# ML estimates for real and hypothetical materials (not simulated directly)

ML-r²SCAN predicts that orthorhombic K3AuSn4 [Pmmn] has a r2SCAN high-frequency relative permittivity of 10.5.
ML-r²SCAN predicts that Cs2AgP2O7 [Cc] has a predicted band gap of 0.82 eV.
ML-r²SCAN predicts that triclinic SrSm6Hf3BeAs6F16 [P-1] has an electronic part of the relative permittivity (εel) of 6.90.
ML-r2SCAN+U predicts that the (110) surface of orthorhombic Ca2MoO4 [Cmce] has an ionization potential (IP) of 3.43 eV.
an ML model of the study of adsorption in HSE06 (starting from r2SCAN's structures) gives the (010) surface of monoclinic Sc5GeO5 [C2/m] an energy of sulfur adsorption with the Heyd–Scuseria–Ernzerhof (HSE06) functional of -2.21 eV.
ML-r2SCAN+rVV10 with HSE06 band edges gives Rh (111) on a β-NaFeO2-type MgSiN2 (100) substrate a Schottky barrier to the conduction band of 3.46 eV.
ML-r2SCAN with hybrid band edges gives a 4H-SiC channel with an a-Nb0.7Zr0.3O2.35 dielectric (remark: a learned potential made the glass; this method failed a lab check) a conduction-edge offset (insulator relative to the semiconductor) of -0.15 eV.
ML-r²SCAN gives largely disordered W3Os on amorphous ZrO2 with 4.5 O/nm² between them (remark: a learned potential made the glass; this method failed a lab check) an EWF of 4.41 eV.